Machine-learning estimates, not calculations

InBi (102) covered by YGa2 (0001)
functional: estimated r2SCAN+rVV10
ideal work of separation (W_sep): 1.77 J m⁻²

C2/m TaSb2(20-1) on R-3m MoB2(01-12)
functional: estimated r2SCAN+rVV10
ideal work of separation (W_sep): 2.02 J m⁻²

BiF3 (010) covered by InTe (100)
functional: estimated r2SCAN+rVV10
remark: this method failed a lab check: work of separation
ideal work of separation (W_sep): 0.41 J m⁻²

Sb2Te3 (0001) covered by LaGa2 (0001)
functional: estimated r2SCAN+rVV10
remark: this method failed a lab check: work of separation
ideal work of separation (W_sep): 2.01 J m⁻²